Approximate values: calculated results with some random noise added.

We report the approximate r²SCAN+rVV10 with HSE06 band edges valence band offset of the film with respect to the substrate for an orthorhombic BaNb$_2$O$_6$(010)/cubic BaF$_2$(110) stack as about 2.52 eV.
Using approximate r2SCAN, we find that the energy barrier for three-dimensional migration for vanadium migration by the interstitial mechanism in BN (F-43m, zinc-blende, charge +2, unpaired electrons: 3) (remark: If the spin changes on the way, to 1 unpaired electrons, the barrier in r2SCAN could be as low as 1.42 eV; If the spin changes on the way, to 1 unpaired electrons, the barrier in HSE06 could be as low as 1.44 eV) is 2.23 eV.
In the case of WSeS/PtTeS bilayer, the conduction band offset of the top layer with respect to the bottom layer from approximate r²SCAN+rVV10 with HSE06 band edges is about 1.0 eV.
If approximate r²SCAN (Ansatz, on VASP's structure) is used for the Ge-site Al impurity in the amorphous overlayer of the Ti$_{0.50}$(Si,Ge)0.50/Si$_{0.5}$Ge$_{0.5}$ contact (wide sample #3, site #17, neighbors Ti ×5, Ge ×1, Si ×3), the resulting impurity segregation energy from the bulk is about -0.40 eV.
Turning to In$_{0.25}$Ga$_{0.75}$N on GaN(0001) with F incorporated interstitially at the interface (0.95×10¹⁴ atoms/cm²), the approximate r2SCAN interfacial segregation energy relative to bulk In$_{0.25}$Ga$_{0.75}$N amounts to 0.1 eV.
Question: For substitutional Pb on Ge or Si sites at the Si$_{0.5}$Ge$_{0.5}$/Ge(001) interface (0.78×10¹⁴ atoms/cm²) (remark: the alloy is an ordered stand-in), what is the interfacial segregation energy relative to bulk Si$_{0.5}$Ge$_{0.5}$ in approximate r2SCAN? Answer: -0.1 eV.
Result for Ba-doped Al at 450 K, approximate r2SCAN level, ΔE$_{seg}$ (deepest site): -3.5 eV.
This section concerns interstitial Ar ($\mathrm{Ar_{i}}$) diffusion in InP (indium monophosphide) (F$\bar{4}$3m, zinc-blende, q=0), whose energy barrier for three-dimensional migration in approximate r2SCAN is about 1.2 eV.
Note on magnesium substituted for aluminum or gallium at the interface between Al$_{0.25}$Ga$_{0.75}$As and the GaAs(001) substrate (1.56×10¹⁴ atoms/cm²): interfacial segregation energy relative to bulk GaAs with approximate r2SCAN is about 0.01 eV.
The predicted conduction band offset of the second layer with respect to the first layer for the junction between GaSb and AlAs$_{1-x}$Sb$_x$ (x = 0.875), strained to InAs (110), using approximate HSE06 + spin-orbit coupling, is about 0.41 eV.
Note that the approximate HSE06 metastable (+/0) thermodynamic transition level above the valence band edge for a pair made of an interstitial H atom and a Si-for-B substitution ($\mathrm{H_{i}}$–$\mathrm{Si_{B}}$) in c-boron nitride is about 2.14 eV.
